Machine-learning estimates, not calculations

ML-predicted r2SCAN gives Au interstitial in the -1 charge state in YOF (rhombohedral) a migration barrier of 1.37 eV.
surrogate r2SCAN predicts that Cl in interstitial configuration with charge -1 in MgO in Fm-3m (rock-salt) has a long-range migration barrier of 1.46 eV.